Learned estimates of DFT results for known or invented materials (not calculations):

We ran an ML model of a dielectric-dependent hybrid + SOC on LaScO3/KTaO3 on Ba0.5Pb0.5HfO3(001) (remark: this method failed a lab check) and found that its hole barrier from the first layer into the second is -0.16 eV.

We ran an ML model of a dielectric-dependent hybrid + SOC on the KTaO3/LaAlxSc1−xO3 (x = 0.25) interface, (001) orientation, at the in-plane lattice constant of Ba0.5Pb0.5Zr0.5Ti0.5O3 (remark: this method failed a lab check) and found that its hole barrier from the first layer into the second is 0.06 eV.

We ran an ML model of a dielectric-dependent hybrid + SOC on the β-Ga2C3/β-(AlxGa1−x)2O3 (x = 0.375) interface, (−201) orientation, at the in-plane lattice constant of β-Ga2O3 (remark: this method failed a lab check) and found that its hole barrier from the first layer into the second is 0.45 eV.

We ran an ML model of a dielectric-dependent hybrid + SOC on the NaSbO3/SrSnO3 interface, (001) orientation, at the in-plane lattice constant of LSAT (remark: this method failed a lab check) and found that its hole barrier from the first layer into the second is -0.21 eV.

When the β-(AlxGa1−x)2O3 (x = 0.375)/β-Al0.75In0.5Ga0.75O3 interface, (010) orientation, at the in-plane lattice constant of β-Al0.5In0.25Ga1.25O3 is calculated with an ML model of a dielectric-dependent hybrid + SOC (remark: this method failed a lab check), the hole barrier from the first layer into the second is -0.01 eV.

When the NaTaO3/PbSnO3 interface, (001) orientation, at the in-plane lattice constant of La0.5Bi0.5LuO3 is calculated with an ML model of a dielectric-dependent hybrid + SOC (remark: this method failed a lab check), the hole barrier from the first layer into the second is -0.38 eV.

When the NaSbO3/KxNa1−xSbO3 (x = 0.5) interface, (001) orientation, at the in-plane lattice constant of NaTaO3 is calculated with an ML model of a dielectric-dependent hybrid + SOC (remark: this method failed a lab check), the hole barrier from the first layer into the second is -0.20 eV.

When the CaSnO3/PbHfO3 interface, (001) orientation, at the in-plane lattice constant of Sr0.5Ca0.5ZrO3 is calculated with an ML model of a dielectric-dependent hybrid + SOC (remark: this method failed a lab check), the hole barrier from the first layer into the second is -1.48 eV.

We ran an ML model of a dielectric-dependent hybrid + SOC on the β-Al0.5In0.25Ga1.25O3/β-AlInxGa1−xO3 (x = 0.25) interface, (−201) orientation, at the in-plane lattice constant of β-Al1.5Ga0.5O3 (remark: this method failed a lab check) and found that its hole barrier from the first layer into the second is 0.21 eV.

We ran an ML model of a dielectric-dependent hybrid + SOC on the K0.5Na0.5Ta0.75Nb0.25O3/PbTiO3 interface, (001) orientation, at the in-plane lattice constant of Ba0.5Ca0.5SnO3 (remark: this method failed a lab check) and found that its hole barrier from the first layer into the second is -1.04 eV.

We ran an ML model of a dielectric-dependent hybrid + SOC on La0.5Bi0.5ScO3/AgTaO3 on LaScO3(001) (remark: this method failed a lab check) and found that its hole barrier from the first layer into the second is 0.09 eV.

When the SrTiO3/KxNa1−xSbO3 (x = 0.5) interface, (001) orientation, at the in-plane lattice constant of YGaO3 is calculated with an ML model of a dielectric-dependent hybrid + SOC (remark: this method failed a lab check), the hole barrier from the first layer into the second is 0.98 eV.

When the KTaxNb1−xO3 (x = 0.5)/BaxPb1−xSnO3 (x = 0.5) interface, (001) orientation, at the in-plane lattice constant of Ba0.5Sr0.5Sn0.25Ge0.75O3 is calculated with an ML model of a dielectric-dependent hybrid + SOC (remark: this method failed a lab check), the hole barrier from the first layer into the second is -0.25 eV.

We ran an ML model of a dielectric-dependent hybrid + SOC on the β-AlInxGa1−xO3 (x = 0.5)/β-AlxIn1−xGaO3 (x = 0.5) interface, (−201) orientation, at the in-plane lattice constant of β-Al1.25Ga0.75O3 (remark: this method failed a lab check) and found that its hole barrier from the first layer into the second is -0.19 eV.

We ran an ML model of a dielectric-dependent hybrid + SOC on the KxAg1−xNbO3 (x = 0.5)/SrZrO3 interface, (001) orientation, at the in-plane lattice constant of BaTi0.25Ge0.75O3 (remark: this method failed a lab check) and found that its hole barrier from the first layer into the second is 0.81 eV.

We ran an ML model of a dielectric-dependent hybrid + SOC on the BaTiO3/NaTaO3 interface, (001) orientation, at the in-plane lattice constant of Sr0.5Ca0.5HfO3 (remark: this method failed a lab check) and found that its hole barrier from the first layer into the second is 0.35 eV.